Surrogate-model predictions

formula; space group; case; functional; result
germanium; -; nearest-neighbor pair of Zn replacing a Ge atom and Si in place of one Ge atom; ML-predicted HSE06; neutral-state association energy -0.05 eV
c-BN; -; N-on-B substitution as a nearest neighbour of a single B vacancy; ML-estimated HSE06; fixed-charge binding energy (q = +2) 0.98 eV
SiGe, ordered as zinc blende (the real alloy is random); -; S on Ge's site next to interstitial Co; surrogate HSE06; binding energy, neutral complex from neutral partners 0.84 eV
zinc-blende InP; F-43m; As on In's site next to La on In's site; ML-estimated HSE06; binding energy (positive if they attract) (Fermi level at mid-gap) 0.26 eV
zinc-blende ZnSe; -; interstitial Cr adjacent to Y at a site normally held by Zn; surrogate HSE06; pair binding energy (Y_Zn(+1) + Cr_i(+1) → Y_Zn–Cr_i(+2)) -0.23 eV
3C-SiC; -; Sb_C-V_C complex; estimated HSE06; binding energy in the neutral charge state 1.97 eV
wurtzite BeO; -; 1NN complex of the Be monovacancy with the Li_Be substitutional defect; estimated HSE06; binding energy of the neutral pair 1.51 eV
anatase TiO2; I41/amd; Cl_O-N_O pair; surrogate HSE06; complex binding energy, Cl_O(+1) + N_O(+5) → Cl_O–N_O(+6) -0.21 eV
molybdenite (MoS2); P63/mmc; Be_Mo-V_Mo complex; estimated HSE06; complex binding energy for total charge 0 1.84 eV
low quartz (SiO2); -; Zn on Si's site next to interstitial O; estimated HSE06; stabilization energy of the pair in Zn_Si(+1) + O_i(+1) → Zn_Si–O_i(+2) 1.91 eV
wurtzite GaN; -; Hf_Ga-V_N pair; ML-estimated HSE06; binding energy (positive if they attract) (Hf_Ga(+1) + v_N(0) → Hf_Ga–v_N(+1)) 0.38 eV
baddeleyite (ZrO2); -; one Be atom in place of a host Zr atom as a nearest neighbour of S occupying one O site; ML-predicted HSE06; E_B (neutral) 3.96 eV
monoclinic HfO2; -; first-neighbour pair formed by the N interstitial and a vacancy on the O sublattice; estimated HSE06; binding energy (positive if they attract) (between neutral defects) 3.41 eV
bixbyite In2O3; -; Ca on In's site next to P on In's site; ML-HSE06; binding energy (positive if they attract) (Ca_In(0) + P_In(+2) → Ca_In–P_In(+2)) 0.91 eV
cubic Sc2O3; -; nearest-neighbour configuration of one Sc atom in place of a host O atom and the C-on-O substitution; ML-HSE06; binding energy (attraction positive) for C_O(-2) + Sc_O(+3) → C_O–Sc_O(+1) 4.04 eV
diamond; -; Te on C's site next to Zn on C's site; ML-HSE06; binding energy at E_F = the conduction band's bottom 1.48 eV